Approximate values: calculated results with some random noise added.

With the approximate r2SCAN+rVV10 functional, the energy per unit area to separate the interface into unrelaxed slabs for the single-layer phosphorene/As (01-12) interface works out to about 0.0 J/m2.
In the case of the largely disordered SrTa–a-Al2O3 interface (remark: a learned potential made the glass), the work per unit area to separate the interface without relaxation from approximate r²SCAN is about 3.06 J/m2.
Applied to crystalline HfWC2 on amorphous HfO2 (remark: a learned potential made the glass), approximate r²SCAN gives the work per unit area to separate the interface without relaxation as about 2.12 J/m2.
What does approximate r²SCAN give for the work per unit area to separate the interface without relaxation of the Ir3Mo–a-ZrO2 interface (remark: a learned potential made the glass)? about 2.0 J/m2.
Approximate r²SCAN work per unit area to separate the interface without relaxation for the crystalline Ni–a-Al2O3 interface, with 4.5 interfacial O atoms per nm² (remark: a learned potential made the glass): 2.30 J/m2.
